Estimated by a model fitted to DFT

Formula  Space group  System  Functional  Remark  Transition level above valence band (-3/-5) [eV]
ZrHfO₄  Pc, #7  sodium-cadmium pair (Na_Zr–Cd_Zr), chemically ordered alloy  ML-HSE06 hybrid DFT  shallow levels aren't counted  2.12